Properties predicted by machine learning for materials that may not exist

orthorhombic copper germanide (001) on top of tetragonal lithium cyanamide (213) by ML-r2SCAN+rVV10 (remark: this method failed a lab check) → separation work 0.55 J/m²
tetragonal KGa3(112) on top of tetragonal AlGaAs2(001) [zincblende (100)] by ML-r2SCAN+rVV10 (remark: this method failed a lab check) → separation work 1.08 J/m²
P42/mnm GeO2(100) on Fm-3m LiF(100) by ML-r2SCAN+rVV10 (remark: this method failed a lab check) → separation work 0.46 J/m²
cubic LaPt2(100) on top of tetragonal Sm2O2Te(101) by ML-r2SCAN+rVV10 (remark: this method failed a lab check) → separation work 1.62 J/m²
orthorhombic perovskite sodium magnesium fluoride (010) on top of orthorhombic magnesium germanium nitride (010) by ML-r2SCAN+rVV10 (remark: this method failed a lab check) → separation work 1.85 J/m²
fcc aluminum(100) on top of cuprite cuprous oxide (110) by ML-r2SCAN+rVV10 (remark: this method failed a lab check) → separation work 2.49 J/m²
brownmillerite barium indate (100) on top of monoclinic lutetium niobate (010) by ML-r2SCAN+rVV10 (remark: this method failed a lab check) → separation work 1.42 J/m²
orthorhombic yttrium orthoaluminate (001) on top of hexagonal aluminum nitride (11-20) by ML-r2SCAN+rVV10 (remark: this method failed a lab check) → separation work 2.86 J/m²
emplectite BiCuS2(001) on top of tetragonal strontium disulfide (112) by ML-r2SCAN+rVV10 (remark: this method failed a lab check) → separation work 0.73 J/m²
tetragonal thorium oxytelluride (001) on top of silica(001) (P41212), lattice match 2 by ML-r2SCAN+rVV10 (remark: this method failed a lab check) → separation work 1.00 J/m²
P63/mmc Pt2Si3(0001) on Fd-3m Pd13Te3(111) by ML-r2SCAN+rVV10 (remark: this method failed a lab check) → separation work 3.64 J/m²
cubic ruthenium aluminide (110) on top of cubic rubidium hexachloroplumbate (110) by ML-r2SCAN+rVV10 (remark: this method failed a lab check) → separation work 1.66 J/m²